Formula; Method; Remark; Density [g/cm³]
a-Se0.76Te0.24; ML-r²SCAN+rVV10; a learned potential made the glass; 4.69
amorphous hafnium aluminum oxynitride (Hf0.69Al0.31O0.738N0.738); ML-r²SCAN+rVV10; a learned potential made the glass; 8.40
amorphous Al68Si26Mg6 oxide; ML-r²SCAN+rVV10; a learned potential made the glass; 2.91
a-Te0.79Si0.13Se0.08; ML-r²SCAN+rVV10; a learned potential made the glass; 5.12
a-Al0.72Ta0.28Ox; ML-r²SCAN+rVV10; a learned potential made the glass; 5.05
Mo0.61Y0.2Ge0.19 metallic glass; ML-DFT-r2SCAN; a learned potential made the glass; 7.84
amorphous boron aluminum silicon oxynitride (B0.38Al0.32Si0.3O0.34N0.874); ML-r²SCAN+rVV10; a learned potential made the glass; 2.74
amorphous Fe73Zr13P8Co6; ML-DFT-r2SCAN; a learned potential made the glass; 7.35
amorphous As36Sn7Se57; ML-r²SCAN+rVV10; a learned potential made the glass; 4.58
amorphous titanium aluminum oxynitride (Ti0.88Al0.12O0.93N0.673); ML-r²SCAN+rVV10; a learned potential made the glass; 4.07
Ti0.31Ni0.27Cu0.27Ca0.15 metallic glass; ML-DFT-r2SCAN; a learned potential made the glass; 5.52
a-As0.67Si0.33; ML-r²SCAN+rVV10; a learned potential made the glass; 3.99
a-Ta0.58Al0.32Bi0.1Ox; ML-r²SCAN+rVV10; a learned potential made the glass; 6.72
amorphous aluminum bismuth oxynitride (Al0.56Bi0.44O0.6N0.6); ML-r²SCAN+rVV10; a learned potential made the glass; 5.95
amorphous Co95P5 oxide; ML-r²SCAN+rVV10; a learned potential made the glass; 5.40
a-Se0.67Ge0.22Te0.11; ML-r²SCAN+rVV10; a learned potential made the glass; 4.35
amorphous Zr79B17Hf4; ML-DFT-r2SCAN; a learned potential made the glass; 6.64
Fe0.83Co0.12Zr0.05 metallic glass; ML-DFT-r2SCAN; a learned potential made the glass; 7.72
amorphous zirconium yttrium oxynitride (Zr0.79Y0.21O0.776N0.746); ML-r²SCAN+rVV10; a learned potential made the glass; 5.45
amorphous Hf43As19Se38; ML-r²SCAN+rVV10; a learned potential made the glass; 9.29
Fe0.69Si0.2Ta0.11 metallic glass; ML-DFT-r2SCAN; a learned potential made the glass; 8.52
amorphous N59B41 oxynitride with 22% N; ML-r²SCAN+rVV10; a learned potential made the glass; 2.95
amorphous lanthanum aluminum hafnium oxynitride (La0.81Al0.14Hf0.05O0.778N0.498); ML-r²SCAN+rVV10; a learned potential made the glass; 6.08
amorphous silicon boron calcium oxynitride (Si0.68B0.22Ca0.1O0.615N0.783); ML-r²SCAN+rVV10; a learned potential made the glass; 2.63